Learned estimates of DFT results for possibly hypothetical materials (not simulated directly).

Calculations on a film of Ba3V2O8 (01-12) (R-3m) on PdF4 (110) (Fdd2) with ML-r2SCAN+rVV10 with HSE06 band edges yield a valence offset (film less substrate) of 0.98 eV. With ML-r2SCAN+rVV10 with HSE06 band edges, we obtain for a film of ZrSiO4 (110) (I41/amd) on LiO (11-20) (P63/mmc) a valence offset (film less substrate) of -1.01 eV. Calculations on P4/nmm PbClF(001) on R-3m RbTmO2(10-14) with ML-r2SCAN+rVV10 with HSE06 band edges (remark: 4f levels left out) yield a valence offset (film less substrate) of -1.74 eV. With ML-r2SCAN+rVV10 with HSE06 band edges, we obtain for a film of MgB4 (100) (Pnma) on Rb2TeCl6 (111) (Fm-3m), coincidence cell 3 a valence offset (film less substrate) of 3.25 eV. With ML-r2SCAN+rVV10 with HSE06 band edges, we obtain for a film of ZrO2 (111) (Fm-3m) on ZnGa2O4 (100) (Fd-3m), coincidence cell 3 a valence offset (film less substrate) of 0.69 eV. Calculations on a film of AlSb (110) (F-43m) on Bi2Sn2O7 (110) (Fd-3m) with ML-r2SCAN+rVV10 with HSE06 band edges yield a valence offset (film less substrate) of 2.43 eV. With ML-r2SCAN+rVV10 with HSE06 band edges, we obtain for a film of ZrO2 (101) (P42/nmc) on FeAs2 (001) (Pnnm) a valence offset (film less substrate) of -3.31 eV. Calculations on a film of LiOH (001) (P4/nmm) on GaAs (110) (F-43m) with ML-r2SCAN+rVV10 with HSE06 band edges yield a valence offset (film less substrate) of -1.00 eV. With ML-r2SCAN+rVV10 with HSE06 band edges, we obtain for Pnma K2SO4(100) on I-4 Cu2ZnSnS4(100) a valence offset (film less substrate) of -0.87 eV. With ML-r2SCAN+rVV10 with HSE06 band edges, we obtain for a film of Ta2O5 (100) (C2/c) on RbCl (100) (Fm-3m) a valence offset (film less substrate) of -0.49 eV. Calculations on a film of InGaZnO4 (11-20) (R3m) on BaTiF6 (01-12) (R-3m) with ML-r2SCAN+rVV10 with HSE06 band edges yield a valence offset (film less substrate) of 3.32 eV. With ML-r2SCAN+rVV10 with HSE06 band edges, we obtain for a film of BaSe3 (100) (P-421m) on GaS (0001) (P63/mmc) a valence offset (film less substrate) of 0.21 eV.